These calculated values have been blurred a little, so none is exact

Task: estimate the approximate HSE result for the (Ga_Sn + Sb_Sn) complex in tetragonal rutile stannic oxide.
Answer: association energy (positive = bound) for Ga_Sn⁻ + Sb_Sn⁺ → (Ga_Sn–Sb_Sn)⁰ 0.5 eV

Q: What does approximate HSE give for the (V_Se + V_W) complex in 2H-tungsten diselenide (remark: v_Se–v_W(-3) may not be converged)?
A: The association energy (positive = bound) for V_Se⁻ + V_W²⁻ → (V_Se–V_W)³⁻ is 1.34 eV.

Q: What does approximate HSE give for the (Sc_Al + Zr_Al) complex in AlN (aluminum nitride)?
A: The association energy (positive = bound) for Sc_Al⁰ + Zr_Al⁺ → (Sc_Al–Zr_Al)⁺ is 0.19 eV.

Task: estimate the approximate HSE result for the (Si_Hf + Ta_Hf) complex in monoclinic hafnia (remark: some electrons of Si_Hf–Ta_Hf(-2) may be the host's own; some electrons of Si_Hf(-2) may be the host's own).
Answer: association energy (positive = bound) for Si_Hf²⁻ + Ta_Hf⁰ → (Si_Hf–Ta_Hf)²⁻ 0.29 eV

Task: estimate the approximate HSE result for Hf on La's site next to Y on La's site in hexagonal La2O3 (P-3m1) (remark: a level of Hf_La(0) may be missing).
Answer: association energy (positive = bound) for Hf_La⁰ + Y_La⁰ → (Hf_La–Y_La)⁰ -0.33 eV

Task: estimate the approximate HSE result for B on Ga's site next to C on As's site in zinc-blende GaAs (F-43m).
Answer: association energy (positive = bound) for neutral pair from neutral constituents -0.33 eV

Q: What does approximate HSE give for the (P_N + Sc_Ga) complex in GaN (gallium(III) nitride) (remark: P_N–Sc_Ga(+6) can rearrange into a lower defect; P_N–Sc_Ga(+6) may not be converged)?
A: The association energy (positive = bound) for P_N⁺ + Sc_Ga⁰ + 5 h⁺ → (P_N–Sc_Ga)⁶⁺ is 0.32 eV.

Q: What does approximate HSE give for N on O's site next to interstitial Li in wurtzite ZnO (P63mc) (remark: N_O–Li_i(+4) may not be converged; the host may rearrange around N_O(+3))?
A: The association energy (positive = bound) for N_O³⁺ + Li_i⁺ → (N_O–Li_i)⁴⁺ is -0.76 eV.

Task: estimate the approximate HSE result for the (N_O + Ti_Hf) complex in hafnon (hafnium orthosilicate) (remark: N_O–Ti_Hf(+4) may not be converged; the host may rearrange around N_O–Ti_Hf(+4)).
Answer: association energy (positive = bound) for N_O⁴⁺ + Ti_Hf⁰ → (N_O–Ti_Hf)⁴⁺ 0.92 eV

Q: What does approximate HSE give for the (Cd_Ga + S_P) complex in GaP (gallium(III) phosphide)?
A: The association energy (positive = bound) for Cd_Ga⁻ + S_P⁺ → (Cd_Ga–S_P)⁰ is 0.46 eV.

Task: estimate the approximate HSE result for the (Re_W + V_W) complex in tungstenite (tungsten disulphide) (P63/mmc, No. 194) (remark: the donor level of Re_W is probably too deep).
Answer: association energy (positive = bound) for neutral pair from neutral constituents 1.52 eV

Task: estimate the approximate HSE result for the (Sn_Si + Cu_i) complex in α-quartz silicon dioxide.
Answer: association energy (positive = bound) for Sn_Si⁰ + Cu_i²⁺ → (Sn_Si–Cu_i)²⁺ 0.1 eV

Q: What does approximate HSE give for the (Al_Hf + W_Hf) complex in HfZrO4 (HZO) (Pc, No. 7) (ordered alloy structure) (remark: some electrons of Al_Hf–W_Hf(-4) may be the host's own; Al_Hf–W_Hf(-4) may not be converged; some electrons of W_Hf(-3) may be the host's own)?
A: The association energy (positive = bound) for Al_Hf⁻ + W_Hf³⁻ → (Al_Hf–W_Hf)⁴⁻ is 0.21 eV.

Q: What does approximate HSE give for the (Zn_Si + Cr_i) complex in Si (silicon)?
A: The association energy (positive = bound) for neutral pair from neutral constituents is 2.17 eV.

Q: What does approximate HSE give for the (P_Si + Si_N) complex in beta-silicon nitride (remark: P_Si–Si_N(-1) can rearrange into a lower defect; P_Si–Si_N can rearrange into a lower defect)?
A: The association energy (positive = bound) for P_Si⁰ + Si_N⁻ → (P_Si–Si_N)⁻ is 5.01 eV.

Task: estimate the approximate HSE result for the (C_O + F_i) complex in baddeleyite (zirconium dioxide) (remark: C_O–F_i can rearrange into a lower defect; F_i can rearrange into a lower defect).
Answer: association energy (positive = bound) for C_O²⁻ + F_i⁻ → (C_O–F_i)³⁻ 0.11 eV